Machine-learning estimates, not calculations

polar orthorhombic HfO2, one Na atom in an interstitial position next to interstitial Be | estimated HSE06 (remark: shallow levels aren't counted) | transition level above valence band (-1/-3): 5.85 eV
Ga2O3, interstitial Si atom with charge +2, β-phase | surrogate r2SCAN | long-range migration barrier: 1.03 eV
4H-SiC, interstitial Cu next to interstitial H | ML-estimated HSE06 | binding energy (positive if they attract) (Fermi level at the conduction band's bottom): 0.26 eV
wurtzite BeO, Zn-on-Be substitution paired with one F atom in place of a host O atom at nearest-neighbour distance | ML-predicted HSE06 (remark: shallow levels aren't counted) | (+2/+1) level measured from the valence band maximum: 0.35 eV
α-Al2O3, O interstitial immediately neighbouring Be at a site normally held by Al | ML-estimated HSE06 | binding energy with the Fermi level at mid-gap: 0.65 eV
rutile GeO2 (P42/mnm), C on Ge's site next to interstitial Na | ML-HSE06 | pair binding energy (C_Ge(0) + Na_i(+1) → C_Ge–Na_i(+1)): 0.64 eV
bixbyite Sc2O3, interstitial vanadium diffusion, q = +2 | ML-HSE06 | migration barrier: 2.18 eV
rock-salt MgO, interstitial H next to interstitial N | estimated HSE06 | pair binding energy (H_i(+1) + N_i(+1) → H_i–N_i(+2)): 0.19 eV
HfZrO4 (Pc), complex of Mn substituting for Hf and a Sr atom occupying a Hf site, an ordered alloy | estimated HSE06 | complex binding energy, Mn_Hf(+1) + Sr_Hf(0) → Mn_Hf–Sr_Hf(+1): 0.62 eV
rhombohedral LaAlO3, La on Al's site next to Mo on Al's site | ML-estimated HSE06 | binding energy of the +2 complex: 0.09 eV
Si (Fd-3m), migration of interstitial Au, diamond-cubic, charge -1 | surrogate r2SCAN | diffusion barrier: 0.59 eV
α-quartz SiO2, N atom occupying an O site next to an O atom at an interstitial site | ML-predicted HSE06 | binding energy (positive if they attract) (N_O(0) + O_i(0) → N_O–O_i(0)): 2.02 eV
cubic AlAs, Si_Al substitutional defect and Li at an interstitial site on neighbouring sites | ML-estimated HSE06 | neutral-state association energy: 0.09 eV
cubic In2O3, W substituting for In beside substitutional Te on the O sublattice | estimated HSE06 | reaction energy gain for Te_O(+4) + W_In(+3) → Te_O–W_In(+7): -2.65 eV
diamond-cubic Ge, Al on Ge's site next to interstitial C | surrogate HSE06 (remark: shallow levels aren't counted) | (+1/0) level measured from the valence band maximum: 0.08 eV
zinc-blende CdTe, +1 state of the interstitial Cr atom | ML-r2SCAN | rate-limiting migration barrier: 0.48 eV
ZrO2, diffusing Co interstitials, q = +2, tetragonal | estimated r2SCAN | migration energy: 2.31 eV
wurtzite GaN, La_Ga-Zn_Ga complex | ML-estimated HSE06 | binding energy (attraction positive) for La_Ga(+1) + Zn_Ga(0) → La_Ga–Zn_Ga(+1): 0.49 eV
rutile SnO2, Re-on-Sn substitution with substitutional Sb on the Sn site as its nearest neighbour | ML-HSE06 (remark: shallow levels aren't counted) | +2/+1 ionization level above the VBM: 2.82 eV
bixbyite Y2O3, nearest-neighbour configuration of substitutional Cd on the Y site and an interstitial Co atom | surrogate HSE06 | binding energy when E_F lies at the conduction band's bottom: 0.29 eV
ZrSiO4 (I41/amd), Cd atom occupying a Zr site next to Ga substituting for Zr | ML-predicted HSE06 (remark: shallow levels aren't counted) | -1/-2 thermodynamic level (from VBM): 1.33 eV
wurtzite ZnO, Ca_Zn substitution next to a Cr atom at an interstitial site | surrogate HSE06 | neutral complex dissociation energy: 0.11 eV
zinc-blende GaP, nearest-neighbor pair of Cd substituting for Ga and C on the Ga site | surrogate HSE06 | defect-pair binding energy for C_Ga(0) + Cd_Ga(-1) → C_Ga–Cd_Ga(-1): 0.35 eV
wurtzite AlN, Li at a site normally held by Al directly beside Sn at a site normally held by Al | ML-predicted HSE06 (remark: shallow levels aren't counted) | transition level above valence band (+1/0): 0.67 eV
zinc-blende GaAs, Fe on the Ga sublattice adjacent to substitutional B on the Ga site | ML-estimated HSE06 | pair binding energy for a Fermi level at the valence band's top: 0.02 eV
β-Si3N4, single Li atom replacing Si in the first coordination shell of Ge occupying one Si site | ML-predicted HSE06 (remark: shallow levels aren't counted) | -1/-2 thermodynamic level (from VBM): 2 eV
anatase TiO2, Re(i), q = +5 | estimated r2SCAN | hopping barrier for long-range diffusion: 2.2 eV
diamond (C), Ga on C's site next to Sn on C's site | surrogate HSE06 (remark: shallow levels aren't counted) | 0/-1 level relative to the VBM: 3.44 eV
cubic BAs, strontium atom occupying a boron site next to an extra, interstitial hydrogen atom | ML-HSE06 | energy gain upon Sr_B(-1) + H_i(-1) → Sr_B–H_i(-2): -0.15 eV
bulk 2H-WSe2, complex of Mg substituting for W and W in place of one Se atom | ML-HSE06 | binding energy of the 0 complex: 0.58 eV
h-BN, W on the B sublattice with an empty B lattice site as its nearest neighbour | surrogate HSE06 (remark: shallow levels aren't counted) | transition level above valence band (+2/+1): 0.88 eV